# Properties predicted by machine learning for materials that may not exist

We ran ML-r²SCAN on CaLa₄Ni₂Ta (space group #8) and found that its ε″ (interband, 5 eV) is 4.9.

We ran ML-r²SCAN on Bi₃Ga₃Pd₂Rh (space group #189) and found that its ε″ (interband, 5 eV) is 7.7.

We ran ML-r²SCAN on AsC₂Cr₄Pt (space group #148) and found that its ε″ (interband, 5 eV) is 10.

We ran ML-r²SCAN on AlGeZr₄ (space group #97) and found that its ε″ (interband, 5 eV) is 9.

We ran ML-r²SCAN on Ag5As (space group Amm2) and found that its ε″ (interband, 5 eV) is 4.6.

We ran ML-r²SCAN on IrLu₇Mn₅Zn₂₁ (space group #164) and found that its ε″ (interband, 5 eV) is 7.4.

When BGeNi₆Y₂ (space group #166) is calculated with ML-r²SCAN, the ε″ (interband, 5 eV) is 6.9.

We ran ML-r²SCAN on Al₂BaGa₂MgSc₃Zn₃ (space group #119) and found that its ε″ (interband, 5 eV) is 7.0.

When GaHfIrPd (space group #216) is calculated with ML-r²SCAN, the ε″ (interband, 5 eV) is 14.

When As₂FeP₂Sc₃ (space group #156) is calculated with ML-r²SCAN, the ε″ (interband, 5 eV) is 9.

We ran ML-r²SCAN on Al₄Ru₄Sr (space group #12) and found that its ε″ (interband, 5 eV) is 6.2.

When Fe₂TaW₂ (space group #164) is calculated with ML-r²SCAN, the ε″ (interband, 5 eV) is 15.

We ran ML-r²SCAN on Ga₃IrSc₂ (space group #194) and found that its ε″ (interband, 5 eV) is 11.

We ran ML-r²SCAN on AlGeRu₆ (space group #8) and found that its ε″ (interband, 5 eV) is 9.

When CoPdZr (space group #129) is calculated with ML-r²SCAN, the ε″ (interband, 5 eV) is 10.

When Ca₇Gd₃Pt₁₅Rh₇Ti₇ (space group #119) is calculated with ML-r²SCAN, the ε″ (interband, 5 eV) is 8.2.

We ran ML-r²SCAN on AlBa₂Ge₄Pr₃ (space group #115) and found that its ε″ (interband, 5 eV) is 7.5.

When O₆RhW₃ (space group #182) is calculated with ML-r²SCAN, the ε″ (interband, 5 eV) is 4.9.

We ran ML-r²SCAN on Al₂BIr₄Mg₂ (space group #139) and found that its ε″ (interband, 5 eV) is 8.3.

When Ta₂TiW (space group #225) is calculated with ML-r²SCAN, the ε″ (interband, 5 eV) is 17.

We ran ML-r2SCAN+rVV10 on NbPdS₃ (space group #10) and found that its ε″ (interband, 5 eV) is 8.1.

When Al₃Ni₁₇Sn₂Ti (space group #129) is calculated with ML-r²SCAN, the ε″ (interband, 5 eV) is 7.5.

When AgAuCaGe₂ (space group #6) is calculated with ML-r²SCAN, the ε″ (interband, 5 eV) is 6.5.

We ran ML-r2SCAN+rVV10 on Hg3NbBi6 (space group P-31m) and found that its ε″ (interband, 5 eV) is 4.6.

We ran ML-r²SCAN on InPtSnTi (space group #216) and found that its ε″ (interband, 5 eV) is 10.

We ran ML-r²SCAN on LiMg₅Ni₄ (space group #123) and found that its ε″ (interband, 5 eV) is 3.6.

When BaMg₃Pt (space group #221) is calculated with ML-r²SCAN, the ε″ (interband, 5 eV) is 4.1.

We ran ML-r²SCAN on CoMn₄Ru (space group #65) and found that its ε″ (interband, 5 eV) is 8.2.

When Hf₃NiPdRhSc₃ (space group #29) is calculated with ML-r²SCAN, the ε″ (interband, 5 eV) is 9.

We ran ML-r²SCAN on B₃Mg₂Mn₃Ru₄ (space group #69) and found that its ε″ (interband, 5 eV) is 9.

When AgCuRhO4 (space group Imma) is calculated with ML-r²SCAN, the ε″ (interband, 5 eV) is 4.6.

When WIr3 (space group P63/mmc) is calculated with ML-r²SCAN, the ε″ (interband, 5 eV) is 14.